{"compound": "Sr2BeMoO6", "space_group": "Fm-3m", "method": "ML-DFT-r2SCAN", "transverse sound velocity [km s⁻¹]": 4.12}
{"compound": "K3S11Ta2U", "space_group": "#144", "system": "at a temperature of 300 K", "method": "ML-DFT-r2SCAN", "median free path ℓ of the phonons that carry heat [nm]": 14.8}
{"compound": "HoPdSn2", "space_group": "#71", "method": "ML-DFT-r2SCAN", "vibrational free energy at 298 K [meV atom⁻¹]": -55}
{"compound": "Ca2MgAu3", "space_group": "Pm", "method": "ML-DFT-r2SCAN", "wavelength at the reflectance minimum [nm]": 589}
{"compound": "Al2BaMoO6", "space_group": "#148", "method": "ML-DFT-r2SCAN", "bulk modulus of elasticity [GPa]": 104}
{"compound": "Ra2La2MgW2O12", "space_group": "R-3", "method": "ML-DFT-r2SCAN", "m_e* (DOS) [m_e]": 6.5}
{"compound": "KO4PPb", "space_group": "#11", "method": "ML-r²SCAN shifted to the HSE06 gap", "α_dir(589 nm) [per μm]": 0.0}
{"compound": "Cl4Li2O7Sr3V2", "space_group": "#12", "method": "ML-r²SCAN shifted to the HSE06 gap", "optical birefringence (λ → ∞)": 0.054}
{"compound": "SeSi", "space_group": "#63", "method": "ML-r²SCAN+rVV10", "total density of states (TDOS) at E_F [per eV per atom]": 0.0209}
{"compound": "Cs2InNaSb2", "space_group": "#72", "method": "ML-r²SCAN+rVV10 and r²SCAN", "polaron-renormalized electron effective mass [m_e]": 0.61}
{"compound": "AuNiZn", "space_group": "#129", "method": "ML-DFT-r2SCAN", "square root of the mean-square Fermi velocity [×10⁵ m/s]": 6.55}
{"compound": "C2H4AgN3S2", "space_group": "#14", "method": "ML-r²SCAN+rVV10 shifted to the HSE06 gap", "birefringence at a wavelength of 589 nm": 0.29}